Rough figures, taken from calculations and perturbed at random.

Using approximate HSE06 hybrid DFT, we find that the complex binding energy (neutral defects, > 0 is attractive) for the (Cl<sub>S</sub>–H<sub>i</sub>) defect complex in 2H-tungsten(IV) sulfide (P6<sub>3</sub>/mmc) is 1.1 eV.
Turning to YBO<sub>3</sub>(100) covered by NdSb(100) (remark: this method failed a lab check: work of separation), the approximate r2SCAN+rVV10 work of interfacial separation amounts to 1.30 J/m².
The approximate HSE06 hybrid DFT complex binding energy (neutral defects, > 0 is attractive) for the (Ca<sub>Ga</sub>–N<sub>O</sub>) defect complex in monoclinic gallium sesquioxide is about 0.6 eV.
The approximate HSE06 hybrid DFT value of the complex binding energy (neutral defects, > 0 is attractive) for the (Zr<sub>Al</sub>–N<sub>i</sub>) defect complex in w-aluminium nitride is 3.84 eV.
The ε(2-/-) − E<sub>v</sub> for the (Sr<sub>Hf</sub>–Ta<sub>Hf</sub>) defect complex in ferroelectric orthorhombic hafnium(IV) oxide, according to approximate r2SCAN meta-GGA, is about 4.62 eV.
Checked the approximate HSE06 hybrid DFT complex binding energy ((C<sub>O</sub>-Sc<sub>Hf</sub>)′ from C<sub>O</sub><sup>×</sup> + Sc<sub>Hf</sub>′, > 0 is attractive) for the (C<sub>O</sub>–Sc<sub>Hf</sub>) defect complex in hafnium zirconate (Pc, an ordered alloy) and got about 0.7 eV.
With approximate HSE06+SOC, the VBO (In<sub>0.125</sub>Al<sub>0.875</sub>P − GaP) for InAlP (12.5% In)/GaP, strained to Al<sub>0.9375</sub>Ga<sub>0.0625</sub>P (001) is -0.45 eV.
Our approximate HSE06+SOC estimate of the VBO (Cd<sub>0.0625</sub>Mg<sub>0.9375</sub>Te − CdTe) for Cd0.0625Mg0.9375Te/CdTe on CdTe(001) is -0.6 eV.
Modelling Sb migration by the vacancy mechanism in AlAs (F-43m, zinc-blende, on As's site, paired with a vacancy of As, charge +1) (remark: The lowest form's or the saddle's largest moves, in the smaller cell and then in HSE06, add up to over 0.8 Å, so HSE06's value is less sure) with approximate HSE06 hybrid DFT, one finds that the maximum saddle-point energy of jumps in which the solute moves is 2.30 eV.
